Surrogate-model predictions

a MoSe2(0001) [P6_3/mmc]/KMgF3(100) [Pm-3m] stack was studied in ML-estimated r2SCAN+rVV10, where its interfacial work of separation equals 0.36 J/m2. Within ML-estimated r2SCAN+rVV10, Pnnm PtGe2(010) on Pnma NiGe(101) is found to have an interfacial work of separation of 2.1 J/m2. Within ML-estimated r2SCAN+rVV10, Pb(111) on Si-ended W5Si3(110) (W5Si3 structure) (remark: this method has passed no lab check, and failed one on pairs that react) is found to have an interfacial work of separation of 1.15 J/m2. Within ML-estimated r2SCAN+rVV10, a Co(0001) [P6_3/mmc]/K3As(0001) [P6_3/mmc] stack (remark: this method failed a lab check: work of separation) is found to have an interfacial work of separation of 0.72 J/m2. a Rb2S3(110) [Cmc2_1]/BiVO4(110) [C2/c] stack was studied in ML-estimated r2SCAN+rVV10, where its interfacial work of separation equals 0.48 J/m2. Fm-3m YB12(110) on Fd-3m Lu2Sn2O7(110) was studied in ML-estimated r2SCAN+rVV10 (remark: this method failed a lab check: work of separation), where its interfacial work of separation equals 2.19 J/m2. an YP(100) [Fm-3m]/Ca2PI(10-14) [R-3m] stack was studied in ML-estimated r2SCAN+rVV10 (remark: this method failed a lab check: work of separation), where its interfacial work of separation equals 0.56 J/m2. Within ML-estimated r2SCAN+rVV10, Fm-3m Au(100) on R-3m RbLaS2(10-14) (remark: this method failed a lab check: work of separation) is found to have an interfacial work of separation of 0.93 J/m2.